compound, space group, case, method, remark, result
amorphous Al62Mg19Sc14Ga5 oxide, -, -, ML-r²SCAN, a learned potential made the glass, formation energy -3.12 eV per atom
Ni6Ca4Ba2I3, "P6_3mc, No. 186", (11-22) surface, ML-RPBE, -, RPBE adsorption energy of CH3 0.52 eV